Approximate values from a learned model for known or invented materials (not first-principles results):

According to ML-r²SCAN, a Li₄PtGaO₆(11-1) slab in No. 5 has a specific surface energy of 1.0 J/m^2. At the ML-HSE level, SrCa₂F₆ in No. 12 shows an ε_inf of 1.9. According to ML-r²SCAN, BeGa₃Si₄Ag₃S₁₅ in No. 82 has an ε_inf of 5.3. At the ML model of the study of adsorption in HSE06+D4 (starting from r2SCAN's structures) level, a Mg₅Ge₃(102) slab in No. 140 shows a HSE06+D4 adsorption energy of hydrogen of -0.5 eV. According to ML-r2SCAN with HSE06's shift, amorphous Hf51Ba26Si23 oxynitride with 30% N (remark: a learned potential made the glass; this method failed a lab check) has an estimated Tauc band gap of 3.9 eV. At the ML model of a learned potential level, non-crystalline Ge₄₃Te₄₁S₁₆ shows a specific mass of 4.9 g/cm³. According to ML-r2SCAN+rVV10, Nb₅SnSe₄ in No. 152 has a shear modulus G of 56 GPa. At the ML-r²SCAN level, a CuSnO₃(10-14) slab in No. 167 shows an ionization energy of 6.3 eV.